Machine-learning estimates, not calculations

Compound & Symmetry & System & Method & Remark & Result \\
\hline
α-Al2O3 & - & I on O's site next to Li on Al's site & ML-predicted HSE06 & shallow levels aren't counted & +1/-1 charge-state transition energy above the VBM 2.08 eV \\
4H-SiC & P63mc & nearest-neighbor pair of a molybdenum atom occupying a silicon site and substitutional fluorine on the carbon sublattice & ML-HSE06 & - & binding energy (positive if they attract) (F_C(+1) + Mo_Si(0) → F_C–Mo_Si(+1)) 1.24 eV \\
monoclinic HfO2 & - & complex of Ag at a Hf site and substitutional La on the Hf sublattice & ML-HSE06 & shallow levels aren't counted & ε(+1/0) − E_V 0.39 eV \\
α-GaN & - & In occupying one Ga site adjacent to Mo occupying one Ga site & ML-estimated HSE06 & shallow levels aren't counted & +1/0 charge-state transition energy above the VBM 2.52 eV \\